These calculated values have been blurred a little, so none is exact.

Approximate r2SCAN meta-GGA predicts the metastable transition level above valence band (+1/0) for the complex formed by a Cl-on-Se substitution and a Se-site vacancy in zincblende ZnSe (F-43m) (remark: the host may rearrange around Cl_Se–v_Se(+1); the host may rearrange around Cl_Se–v_Se(0)) to be 2.1 eV.
The table lists the approximate HSE06 hybrid DFT metastable transition level above valence band (-1/-2) for the complex formed by a Ge-on-La substitution and a Hf-on-La substitution in hexagonal La2O3 (P-3m1) (remark: the host may rearrange around Ge_La–Hf_La(-2)) as 4.37 eV.
Density functional theory with approximate HSE06 hybrid DFT puts the metastable transition level above valence band (+1/0) for Mg on Hf's site next to a vacancy of O in HfZrO4 (Pc, an ordered alloy) at 0.94 eV.
The approximate HSE06 hybrid DFT data give the metastable transition level above valence band (+4/+3) for the complex formed by a Mg-on-Ga substitution and a S-on-O substitution in beta-Ga2O3 as about 0.61 eV.
Note that the approximate HSE06 hybrid DFT metastable transition level above valence band (-1/-2) for the complex formed by a Ti-site vacancy and H in an interstitial position in anatase TiO2 is about 2.78 eV.
With the approximate HSE06 hybrid DFT functional, the metastable transition level above valence band (+5/+4) for the complex formed by a N-on-O substitution and a Sr-on-Zr substitution in baddeleyite (ZrO2) (remark: N_O–Sr_Zr(+5) may not be converged) works out to about 0.9 eV.
Evaluating the metastable transition level above valence band (+4/+3) for the complex formed by a N-on-O substitution and a W-on-Hf substitution in ZrHfO4 (Pc, compositionally ordered alloy) (remark: a level of N_O–W_Hf may be missing) with approximate HSE06 hybrid DFT gives about 1.06 eV.
Approximate HSE06 hybrid DFT predicts the metastable transition level above valence band (-1/-2) for the complex formed by a Cl-on-O substitution and a Hf-on-Al substitution in sapphire (Al2O3) (remark: the host may rearrange around Cl_O–Hf_Al(-2)) to be about 7.78 eV.
With approximate r2SCAN meta-GGA, the metastable transition level above valence band (0/-1) for the complex formed by an O-on-N substitution and a Si-on-B substitution in h-BN (P6_3/mmc) is about 4.58 eV.
Estimated metastable transition level above valence band (+2/+1) for the complex formed by a N-on-O substitution and an O-site vacancy in bixbyite In2O3 (approximate r2SCAN meta-GGA): 0.13 eV.
For F on O's site next to Mg on Hf's site in HfZrO4 (Pc, an ordered alloy) (remark: the host may rearrange around F_O–Mg_Hf(+1)), the metastable transition level above valence band (+1/0) expected from approximate HSE06 hybrid DFT is 1.53 eV.
The table lists the approximate r2SCAN meta-GGA metastable transition level above valence band (-2/-3) for the complex formed by a S-on-O substitution and a Ga-site vacancy in monoclinic Ga2O3 (remark: S_O–v_Ga can rearrange into a lower defect) as about 2.15 eV.
This section concerns Ga on Zn's site next to interstitial O in InGaZnO4 (P2/m, an ordered alloy), whose metastable transition level above valence band (+1/0) in approximate HSE06 hybrid DFT is about 2.57 eV.
Q: What is the approximate r2SCAN meta-GGA metastable transition level above valence band (+1/0) for the complex formed by a C-on-O substitution and a Sn-on-Si substitution in alpha-quartz SiO2 (P3_221)? A: about 1.64 eV.
In this work, the metastable transition level above valence band (0/-1) for the complex formed by a C-on-O substitution and H in an interstitial position in cubic In2O3 at the approximate r2SCAN meta-GGA level is about 2.12 eV.
The approximate r2SCAN meta-GGA metastable transition level above valence band (0/-1) for the complex formed by a Ge-on-Si substitution and a Si-on-N antisite defect in β-Si3N4 (P6_3/m) (remark: Ge_Si–Si_N(0) can rearrange into a lower defect; Ge_Si–Si_N can rearrange into a lower defect) is about 1.15 eV.
Checked the approximate HSE06 hybrid DFT metastable transition level above valence band (-1/-2) for the complex formed by a Sn-on-Hf substitution and an Y-on-Hf substitution in monoclinic HfO2 and got about 5.2 eV.
